Estimated by a model fitted to DFT

With ML-predicted r²SCAN+rVV10, we obtain for Bi (0001) [R-3m] grown on ZrSe2 (0001) [P-3m1] (remark: this method failed a lab check: work of separation) an interfacial work of separation of 0.38 J m-2. Calculations on Cr2AlC (0001) [P6_3/mmc] grown on Zr9S2 (101) [I4_1/amd] with ML-predicted r²SCAN+rVV10 yield an interfacial work of separation of 3.97 J m-2.